ML-HSE06 hybrid DFT gives AsNSeSr4 (Cmcm, orthorhombic) an electronic polarizability of 29 Å³ per formula unit. ML-r2SCAN meta-GGA gives Cs2N6O39P6Zn12 (P2_1, monoclinic) an electronic polarizability of 53 Å³ per formula unit. ML-HSE06 hybrid DFT gives Br4CoKNa (P2_1/m, monoclinic) an electronic polarizability of 19 Å³ per formula unit. ML-r2SCAN and HSE06 predicts that Gd5O12Sm3 (I2_12_12_1, orthorhombic) has an electronic polarizability of 36 Å³ per formula unit. ML-HSE06 hybrid DFT predicts that Cs3CdBr5 (I4/mcm) has an electronic polarizability of 32 Å³ per formula unit. ML-HSE06 hybrid DFT gives F7GaHf (Cmme, orthorhombic) an electronic polarizability of 8 Å³ per formula unit. ML-r2SCAN meta-GGA predicts that Cl4H2O2Rb2S (Cmc2_1, orthorhombic) has an electronic polarizability of 21 Å³ per formula unit. ML-HSE06 hybrid DFT predicts that As2MgO4 (C2, monoclinic) has an electronic polarizability of 10 Å³ per formula unit.